| Crystal | Method | Remark | n-type Schottky barrier [eV] |
|---|---|---|---|
| Cmcm SrSn(001) on P41212 SiO2(001) | ML-r2SCAN+rVV10 with HSE06 band edges | this method failed a lab check | 2.44 |
| tetragonal CuAl2(101)/cubic CaS(100) | ML-r2SCAN+rVV10 with HSE06 band edges | this method failed a lab check | 0.85 |
| P4/mmm FePt(100) on P-4m2 InGaSb2(001) [zincblende (100)] | ML-r2SCAN+rVV10 with HSE06 band edges | this method failed a lab check | 0.08 |
| fcc Ni(100)/orthorhombic Sb2S3(100) | ML-r2SCAN+rVV10 with HSE06 band edges | this method failed a lab check | 0.89 |
| orthorhombic NiSi(001)/hexagonal SrIn2P2(0001) | ML-r2SCAN+rVV10 with HSE06 band edges | this method failed a lab check | 0.89 |
| hexagonal Be(0001)/trigonal ZrSe2(0001) | ML-r2SCAN+rVV10 with HSE06 band edges | this method failed a lab check | 0.29 |
| fcc Au(100)/orthorhombic GdAlO3(001) | ML-r2SCAN+rVV10 with HSE06 band edges | this method failed a lab check; 4f levels left out | 3.83 |
| orthorhombic PtSi(011)/rhombohedral Y6WO12(01-12) | ML-r2SCAN+rVV10 with HSE06 band edges | this method failed a lab check | 0.67 |